Sr$_{3}$Cu$_{2}$Ge$_{4}$ in P4$_{2}$/mmc by ML-r²SCAN => bulk modulus B$_{0}$ 57 GPa
Ca (111) coating on GaN (11$\bar{2}$0) (wurtzite type) by ML-r2SCAN+rVV10 (remark: this method failed a lab check) => interfacial work of separation 1.9 J/m2
YAl$_{2}$Si$_{2}$(0001) slab in P$\bar{3}$m1 by ML-r²SCAN => work function Φ 4.3 eV
NbMoSi2N5 in P3m1 by ML-r²SCAN => formation energy -1.1 eV per atom
Cs$_{3}$RbP$_{4}$O$_{8}$ in Pbcm by ML-r²SCAN => static ε$_{r}$ 6.5
Y$_{4}$Si$_{3}$Ru in Im$\bar{3}$m by ML-r²SCAN => formation energy -0.6 eV per atom
Zn$_{2}$HfGeO$_{6}$ in P4$_{2}$/mcm by ML-r2SCAN+rVV10 => formation energy -2.3 eV per atom
Ca$_{2}$Au$_{6}$Ge$_{3}$ in P$\bar{6}$2m by ML-r²SCAN => bulk modulus B$_{0}$ 85 GPa
MgAl$_{2}$TeSe$_{3}$ in Pnma, Se$_\text{Mg}$ center by ML-HSE (remark: further charges may be stable) => (-1/0) charge transition level above the VBM 1.6 eV
La$_{6}$Th$_{2}$Mg$_{3}$Te$_{20}$ in P$\bar{1}$ by ML-HSEsol => estimated E$_{gap}$ 0.5 eV
In0.9375Al0.0625As/CdS0.8125Se0.1875 on InP(110) by ML-HSE06 with spin–orbit coupling (remark: this method failed a lab check) => barrier height for electrons going from the first layer to the second layer 0.1 eV
BaAgSeF in P4/nmm, vanadium substitutional on Ag, in the growth that favours it most by ML-r2SCAN+rVV10 with HSE06 band edges (remark: further charges may be stable) => defect formation energy with E$_{F}$ halfway between the VBM and CBM 1.4 eV